{"formula": "ordered Mg0.5Zn0.5SnAs2", "sg": "#82", "xc": "ML-DFT-r2SCAN", "electronic dielectric permittivity ε_el (r2SCAN meta-GGA)": 11.6}
{"formula": "CoO", "sg": "#129", "case": "Va_Co migration, ion charge: 2, path: the easiest", "xc": "ML-HSE06 on a learned potential's paths", "E_m [eV]": 0.92}
{"formula": "IrMg2Sc", "sg": "#47", "xc": "ML-DFT-r2SCAN", "bulk modulus B [GPa]": 76}
{"formula": "AgMgSe12Ti6", "sg": "#12", "xc": "ML-DFT-r2SCAN", "plasma frequency [eV]": 1.80}
{"formula": "Cs9I2K3O19Te3", "sg": "#164", "case": "T = 300 K", "xc": "ML-DFT-r2SCAN", "lattice contribution to thermal conductivity in the isotopically pure limit [W m-1 K-1]": 0.52}
{"formula": "Ba2SbO2Se2", "sg": "I4/mmm", "xc": "ML-DFT-r2SCAN", "heat of formation [eV atom⁻¹]": -1.95}
{"formula": "Y6RhAs3S2", "sg": "C2/m", "xc": "ML-DFT-r2SCAN", "predicted band gap [eV]": 0.00}
{"formula": "IO12P3Sr5", "sg": "#176", "xc": "ML-DFT-r2SCAN", "high-frequency dielectric constant": 2.95}